Estimates, from a fitted model

Columns: ML-estimated polycrystalline Young's modulus [gigapascals]; ML-estimated formation enthalpy [eV per atom]; ML-estimated volume per atom [Å³ per atom]
europium cadmium chloride Eu$_3$CdCl$_{11}$: 34.2 -2.2 25.3
copper vanadium carbide Cu$_{0.63}$V$_{0.37}$C: 149 0.21 11.22
TiNi$_5$ intermetallic: 239 -0.30 11.60
cerium yttrium boride Ce$_{0.1}$Y$_{0.9}$B$_{5.9}$: 205 -0.47 9.86
V$_2$In intermetallic: 193 0.00 16.03
Ta0.98Ti0.98V0.04N0.16C1.84 (Fm-3m): 501 -0.9 10.72
Ba0.92Ni4Sb5.77Sn6.23: 113 -0.32 23.1
Ti0.44Ta0.4512Mn0.0288V0.08C: 495 -0.8 10.65
GaNbEu intermetallic: 85 -0.37 22.9
Co3 H12 N1 Re1: 78 0.01 7.33
manganese rhodium silicide Mn$_3$Rh$_2$Si$_3$: 222 -0.55 13.16
lithium germanide Li$_5$Ge$_4$: 60 -0.29 16.90
Si$_{0.2}$Ge$_{0.8}$O$_2$: 86 -2.2 12.73
CeCo4CN4: 251 -0.46 10.27
Hf$_2$Zr$_3$ intermetallic: 110 -0.06 22.9
Ba$_{0.92}$Ni$_4$Sb$_{8.5}$Sn$_{3.5}$: 109 -0.32 23.5